Estimates, from a fitted model

ML-estimated electronic dielectric constant:
GaMgY3S7 | 5.7
HgBr3 | 4.48
GaTb2H9 | 5.9
RuBiO4 | 14.4
CrBiTeSe2 [R-3m, no. 166] | 17.3
Al0.64In0.13Ga0.2185B0.0115N [P63mc] | 4.57
Al0.64In0.0325Ga0.0975B0.23N | 4.31
Na9S3N | 3.57
Fe2AgF7 | 2.63
GeS6W2 | 9.7
SnHg3Se4 | 10.9
AlBiTeSe2 | 11.4
RbPGeO5 | 2.69
Ti3EuCs6F21 | 2.13
V5Zr2Rb3S18 | 5.7
HoEu3Ba6P7 | 8.9
Se0.95S0.05 | 8.3
Zn0.03Cd0.97O | 5.3
Fe4As12Se | 22.9
BiSbTeS2 | 21.4
Zr3Sr3SeO12 | 3.76
InCsC4O4 | 3.06
GaLaSe3 | 7.5
K5Se2Br13 | 4.25
Sc1.9Y0.1O3 | 4.00
Cd2Si [Fm-3m, no. 225] | 17.3
TlNdO2 | 5.5
Os4CeSi12 | 20.5
GeIr3Br16 | 5.4
NbLiSiO5 | 3.68
Eu3Al2Zn6As2P6 | 10.2
SbP | 23.7